# Surrogate-model predictions for real and hypothetical materials (not simulated directly)

ML-r²SCAN and r²SCAN+rVV10 run on rhombohedral ordered CdTe0.25S0.75 (space group R3m) finished: static dielectric constant κ = 9.7
ML-r2SCAN run on Sr2MoO5 (space group P1) finished: static dielectric constant κ = 9.7
ML-r²SCAN and r²SCAN+rVV10 run on orthorhombic Hf1 I2 O7 (space group Cmc2_1) finished: static dielectric constant κ = 13.2
ML-PBEsol+U run on orthorhombic C2 Ca1 O6 Pb1 (space group Imm2) finished: static dielectric constant κ = 17.0
ML-r²SCAN and HSE06 run on tetragonal Ba1 Cu4 O17 P4 Ti1 (space group P42_12) finished: static dielectric constant κ = 8.4
ML-r2SCAN run on orthorhombic Ag2 Ba1 Se4 Ti1 (space group I222) finished: static dielectric constant κ = 16.2
ML-r²SCAN+U and HSE06 run on NiMoO4·H2O (space group C2/c) finished: static dielectric constant κ = 6.9
ML-r²SCAN and r²SCAN+rVV10 run on trigonal Br8 Cl4 In3 Y1 (space group P3_1) finished: static dielectric constant κ = 6.00
ML-r²SCAN and HSE06 run on tetragonal Ca1 F4 In1 (space group I4/mcm) finished: static dielectric constant κ = 12.0
ML-r²SCAN+U, with HSE06's ε∞ run on rhombohedral ordered Ba0.4Ca0.6O (space group R-3m) finished: static dielectric constant κ = 23.9
ML-r²SCANh run on monoclinic Ga1 Gd2 Sb3 (space group Cc) finished: static dielectric constant κ = 22.7
ML-r²SCAN+U and HSE06 run on monoclinic O6 Pt1 Ru1 Sr3 (space group C2/c) finished: static dielectric constant κ = 12.5